These calculated values have been blurred a little, so none is exact

1. wurtzite AlN (P63mc), interstitial Ni (Ni_i) diffusion, 2+ charge state, unpaired electrons: 2: approximate HSE06 energy barrier for migration within the (0 0 1) plane 1.3 eV
2. α-Al2O3, C_O-Ti_Al associate: approximate HSE06 complex binding energy for (C_O–Ti_Al)[+] from C_O[0] + Ti_Al[+] (> 0 is attractive) 1.08 eV
3. tetragonal O3SrTi (I4/mcm), interstitial F (F_i) diffusion, 1+ charge state: approximate r2SCAN (remark: r2SCAN's barrier changed by +0.56 eV from the smaller supercell to the larger, so it may not be converged in the cell's size; At the highest saddle the closed shell isn't the lowest electronic state) 3D migration energy barrier E_m 3.12 eV
4. A-type La2O3, F_O-Si_La associate: approximate HSE06 (remark: a level of F_O(0) may be missing) complex binding energy for neutral defects (> 0 is attractive) 0.71 eV